The accepted ML-estimated thermal conductivity λ of NiAs3 is 19 W/mK.
Hint: ClOSc has an ML-estimated thermal conductivity κ of 15.7 W/(m K).
% Y3AsS3: ML-estimated thermal conductivity = 1.2 W/(m K)
Thanks — so AlGeS3 has an ML-estimated room-temperature thermal conductivity of 0.0324 W/(cm K), right?